To the reader: each result here is what a machine-learned model estimates the named functional would give, not a calculation or measurement. Some random noise has been added.

Here the solute segregation energy (energy with the dopant at its preferred interface site less that with it in the semiconductor) for In occupying one Si site at the Al/Si(110) interface (remark: an idealized interface) is given by ML-predicted r2SCAN as -0.9 eV.
In the case of the F_i defect immediately neighbouring Hf occupying one Ge site in SiGe, ordered as zinc blende (the real alloy is random), the defect-pair binding energy (all species neutral, positive for attraction) from ML-predicted HSE06 is about 1.8 eV.
For a system consisting of a substitutional Zn atom at the interface between Al and Si(110) (remark: an idealized interface), the ML-predicted r2SCAN segregation energy (best interface site versus semiconductor bulk, negative values favour pile-up) is -1.7 eV.
For the first-neighbour pair formed by one W atom in an interstitial position and S at an interstitial site in SiGe, ML-predicted HSE06 gives the binding energy (separated minus paired, all defects neutral) as about 0.5 eV.
According to ML-predicted r2SCAN, the interfacial segregation energy (energy at the preferred interface site, taking the semiconductor interior as zero) for W on Si(111) with interstitial Cl at the interface (remark: an idealized interface) equals -2.4 eV.
In ML-predicted r2SCAN+rVV10, the interfacial work of separation associated with an interface holding 0.33 ML of H between Ag(001) and V-ended SrVO3(001) (cubic perovskite structure) (remark: this method has passed no lab check, and failed one on pairs that react) is 1.0 J/m2.
ML-predicted r2SCAN predicts the impurity-modified work of separation for Sc(0001) deposited over 9.2 atoms/nm² of N on VB(111) (CrB structure) (remark: not checked against measurements) to be 2.4 J/m2.
For H on the N sublattice as a nearest neighbour of an extra Ag atom between lattice sites in AlN (P63mc), the pair stabilization energy (energy saved by combining two neutral defects into a neutral complex) expected from ML-predicted HSE06 is about 4.8 eV.
Result for the first-neighbour pair formed by one Nb atom in an interstitial position and Te at a site normally held by O in Sc2O3, ML-predicted HSE06 level, defect-pair binding energy (all species neutral, positive for attraction): 0.6 eV.
Using ML-predicted r2SCAN+rVV10, we find that the work of separation (relaxed separated slabs minus the joined interface, per unit area, with the impurity on its preferred side) for Au(001) on Hf-ended SrHfO3(101) (orthorhombic perovskite structure) with a sheet density of 6.0e14 O atoms per cm² between them (remark: this method failed a lab check: a work of adhesion's change between two substrates) is 1.6 J/m².
The value we adopt for the ML-predicted HSE06 interstitial detachment energy (cost of moving the added interstitial far from the cluster, all species neutral) of interstitial Mn trapped by a vacancy whose nearest neighbours include one Mg in Ge is 1.84 eV.
